Estimates for ideal, clean interfaces

* cubic YMg(100)/tetragonal TiAl3(101) junction: estimated r²SCAN+rVV10 work of separation W_sep 2.75 J/m^2
* body-centered cubic Ta(110)/cubic ScS(100) junction: estimated r²SCAN+rVV10 work of separation W_sep 2.27 J/m^2
* anti-ThCr2Si2-type Gd2BiO2(103)/tetragonal ZrSiSe(001) junction: estimated r²SCAN+rVV10 work of separation W_sep 0.63 J/m^2
* hexagonal Ti2AlC(0001)/hexagonal LaSeF(0001) junction: estimated r²SCAN+rVV10 (remark: this method failed a lab check: work of separation) work of separation W_sep 1.32 J/m^2
* I41/amd LuPO4(100) on I41/amd YPO4(100): estimated r²SCAN+rVV10 work of separation W_sep 1.96 J/m^2
* cubic Ir(111)/hexagonal Hf5Si3(10-10) junction: estimated r²SCAN+rVV10 work of separation W_sep 5.58 J/m^2
* tetragonal Nb3B2(110)/tetragonal Cs2HgO2(001) junction: estimated r²SCAN+rVV10 (remark: this method failed a lab check: work of separation) work of separation W_sep 0.63 J/m^2
* tetragonal CrO2(100)/Cu3Au-type NbIr3(100) junction: estimated r²SCAN+rVV10 work of separation W_sep 2.9 J/m^2
* interface between Al(001) and baddeleyite-type HfO2(−111): estimated r²SCAN+rVV10 (remark: this method failed a lab check: a work of adhesion's change between two substrates) work of separation W_sep 1.19 J/m^2
* hexagonal AuSn(10-10)/orthorhombic Cu3Ge(100) junction: estimated r²SCAN+rVV10 work of separation W_sep 1.57 J/m^2
* Pm-3m NdHg(110) on Pm-3m TaIr3(111): estimated r²SCAN+rVV10 work of separation W_sep 3.16 J/m^2
* orthorhombic MgGeN2(010)/orthorhombic Bi2TeO6(010) junction: estimated r²SCAN+rVV10 work of separation W_sep 2.67 J/m^2
* Cmc21 WP2(010) on P63/mmc NiSb(10-10): estimated r²SCAN+rVV10 work of separation W_sep 1.76 J/m^2
* tetragonal Ta2Si(101)/hexagonal TiB2(10-11) junction: estimated r²SCAN+rVV10 work of separation W_sep 4.27 J/m^2
* cubic HfRu(110)/cubic Mg2Sn(110) junction: estimated r²SCAN+rVV10 (remark: this method failed a lab check: work of separation) work of separation W_sep 2.87 J/m^2
* rhombohedral HgIn(01-12)/rhombohedral RbTbS2(10-14) junction: estimated r²SCAN+rVV10 (remark: this method failed a lab check: work of separation) work of separation W_sep 0.61 J/m^2